The numbers that follow are not calculations or measurements: all are machine-learned estimates of what the specified method would give. Some random noise has been added.

In the ML-HSE06 hybrid DFT description of an extra S atom between lattice sites bound to the Be3V complex in silicon-I, the incremental binding energy (separate cluster and interstitial minus the combined complex, all neutral) is about 6.3 eV.
Within the ML-HSE06 hybrid DFT approximation, the interstitial detachment energy (cost of moving the added interstitial far from the cluster, all species neutral) for one Zr atom in an interstitial position bound to a monovacancy with two Al substituted in its first shell in diamond cubic Si takes the value 2.0 eV.
In the case of interstitial palladium next to interstitial silver (Pd_{i}–Ag_{i}) in zinc-blende Si0.5Ge0.5 (chemically ordered alloy), the pair binding energy (neutral pair from neutral constituents, positive if bound) from ML-HSE06 hybrid DFT is about 0.7 eV.
ML-HSE06 hybrid DFT | the (La_{Ge} + Sn_{Ge}) complex in zinc-blende Si₀.₅Ge₀.₅ (ordered alloy phase) | association energy (> 0 is attractive) for neutral pair from neutral constituents | 0.41 eV
Density functional theory with ML-HSE06 hybrid DFT puts the pair binding energy for neutral pair from neutral constituents (energy cost of separating the pair) for the F–W complex (F(Ge)–W(Ge)) in zinc-blende Si₀.₅Ge₀.₅ (ordered arrangement of the alloy atoms) at 1.4 eV.
Q: What is the ML-HSE06 hybrid DFT pairing energy (neutral defects, positive means attraction) for the Sc_Si-Bi_Si associate in Si? A: 2.3 eV.
Based on ML-HSE06 hybrid DFT, the vacancy-dopant cluster binding energy (amount by which the neutral cluster lies below all its isolated neutral parts) for a single P2As2V defect in elemental silicon is estimated at 7.5 eV.
Here the pairing energy (neutral pair from neutral constituents, energy cost of separating the pair) for the complex formed by tantalum at an interstitial site and chromium at an interstitial site (Ta_i–Cr_i) in silicon (Si) is given by ML-HSE06 hybrid DFT as 0.8 eV.
Next is the Sc-Be pair (ScSi–BeSi) in zinc-blende Si0.5Ge0.5 (F-43m, No. 216, long-range-ordered alloy), where ML-HSE06 hybrid DFT puts the binding energy (positive if they attract) (between neutral defects) at 0.6 eV.
According to ML-HSE06 hybrid DFT, the E_bind (energy released on pairing) for neutral defects for Cu(i)-P(Ge) in zinc blende SiGe (an ordered alloy) equals about 0.9 eV.
The ML-HSE06 hybrid DFT value of the total binding energy (fully separated minus clustered, neutral charge states throughout) for the MgBi3V complex in diamond-cubic Ge (Fd3̄m) is 6.28 eV.
Method: ML-HSE06 hybrid DFT; property: binding energy (positive if they attract) (between neutral defects); structure: the Be-Zr pair (Be_Si–Zr_i) in zincblende SiGe (long-range-ordered alloy); value: 2.5 eV.
The ML-HSE06 hybrid DFT result for the stepwise interstitial binding energy of the SeV complex in Si-I after capturing an interstitial Zn atom (remark: all defects neutral) is about 4.5 eV.
With the ML-HSE06 hybrid DFT functional, the pairing energy (energy released on pairing) for neutral defects for Sc on Si's site next to interstitial C in zinc-blende SiGe (F-43m, an ordered alloy) works out to 1.05 eV.
If you need the binding energy (positive if they attract) (between neutral defects) for a complex of copper on a lattice site and silicon on a lattice site (CuGe–SiGe) in diamond-cubic Ge, ML-HSE06 hybrid DFT gives 0.03 eV.
Applied to the dopant-decorated vacancy C3V in diamond-cubic Ge (Fd-3m) after capturing Al at an interstitial site (remark: all defects neutral), ML-HSE06 hybrid DFT gives the binding energy of the added interstitial as about 5.9 eV.
ML-HSE06 hybrid DFT | Cd at the Si position complexed with Se at the Ge position in zinc-blende SiGe (an ordered alloy) | binding energy (positive if they attract) (between neutral defects) | 2.42 eV
The table lists the ML-HSE06 hybrid DFT total vacancy-dopant binding energy for a vacancy whose nearest neighbours include four Se in diamond-cubic Ge (Fd-3m) (remark: all defects neutral) as about 8.5 eV.
